YHfS3 (space group No. 11) | ML-r²SCAN | C13 53 GPa
Nd5Bi3 (space group No. 193) | ML-r2SCAN+rVV10 | C13 30 GPa
Ti4InSn (space group No. 63) | ML-r²SCAN | C13 73 GPa
Zn2Ni3O8 (space group No. 12) | ML-r2SCAN+U | C13 141 GPa
LaZnAl4Ge2 (space group No. 166) | ML-r²SCAN | C13 42 GPa
copper monotelluride (space group No. 194) | ML-r²SCAN | C13 46 GPa
MgRhF6 (space group No. 149) | ML-r²SCAN | C13 51 GPa
Ti2WSi2 (space group No. 47) | ML-r²SCAN | C13 107 GPa
C6H4Cl3NaO3S (space group No. 14) | ML-r2SCAN+rVV10 | C13 11 GPa
Sb9InAl2 (space group No. 123) | ML-r²SCAN | C13 34 GPa
HgBeS2 (space group P-4m2) | ML-r²SCAN | C13 60 GPa
Sr4Y7ScTe14Se2 (space group No. 157) | ML-r2SCAN+rVV10 | C13 26 GPa